Estimates for ideal, clean interfaces

Task: estimate the ML-predicted r²SCAN+rVV10 result for orthorhombic SrRuO₃(100) deposited on trigonal Co₂AlSi₂(11-20).
Answer: work of separation 2.17 J/m²

Task: estimate the ML-predicted r²SCAN+rVV10 result for R-3m NaLuS2(10-14) on Fm-3m K2Te(110).
Answer: work of separation 0.5 J/m²

Q: What does ML-predicted r²SCAN+rVV10 give for cubic LaPt₂(111) deposited on hexagonal NbAu₂(10-10)?
A: The work of separation is 3.82 J/m².

Q: What does ML-predicted r²SCAN+rVV10 give for cubic ZrOS(110) deposited on cubic CoCr₂O₄(110)?
A: The work of separation is 2 J/m².

Q: What does ML-predicted r²SCAN+rVV10 give for cubic NdHg(110) deposited on tetragonal ZrSiO₄(100) (remark: this method failed a lab check: work of separation)?
A: The work of separation is 1.3 J/m².

Task: estimate the ML-predicted r²SCAN+rVV10 result for cubic Ca(110) deposited on hexagonal ScB₂(11-20).
Answer: work of separation 2.19 J/m²

Task: estimate the ML-predicted r²SCAN+rVV10 result for P-3m1 Ta2C(10-10) on R-3c Ni3C(11-23).
Answer: work of separation 5.89 J/m²

Task: estimate the ML-predicted r²SCAN+rVV10 result for tetragonal CrO₂(110) deposited on hexagonal Y₅Si₃(10-10).
Answer: work of separation 4.01 J/m²